Calculated results with some random noise added

At the approximate hybrid DFT (HSE06) level, the C_O–V_O pair in polar orthorhombic HfO2 (space group Pca21, #29) shows an association energy (isolated defects minus complex) for C_O (q = -2) + V_O (q = 0) → (C_O-V_O) (q = -2) of 0.06 eV.